Formula; Symmetry; Functional; Remark; Result
barium indium germanide (Ba6In5Ge); Cmmm, orthorhombic; ML-r²SCAN; -; states at the Fermi level 0.548 per eV per atom
cadmium gallium aluminum selenide (CdGaAlSe4); I-4, tetragonal; ML-r²SCAN+rVV10; -; estimated least direct gap slope with log volume -3.09 eV
barium beryllium phosphide (Ba2BeP2); Ibam, orthorhombic; ML-r²SCAN+rVV10 shifted to the HSE06 gap; -; direct absorption at 589 nm 8.0 per μm
Cu(111)/Ba2SnO4(001) contact; -; ML-r²SCAN+rVV10 with HSE06 band edges; this method failed a lab check; hole barrier 2.94 eV
MgV2(P2O7)2; P-1, triclinic; ML-r²SCAN+U and HSE06; -; reflectance below the gap 0.0664
C6H3RbN2O6; P-1, triclinic; ML-r²SCAN+rVV10; -; estimated least direct gap slope with log volume 1.18 eV
Mg-Ir-Pt compound Mg2Ir3Pt; R-3m, rhombohedral; ML-r²SCAN; -; states at Fermi level with spin-orbit coupling 0.72 per eV per atom
zinc tin niobium oxide (ZnSnNb2O8); P2, monoclinic; ML-r²SCAN; -; largest longitudinal g 48 mV m/N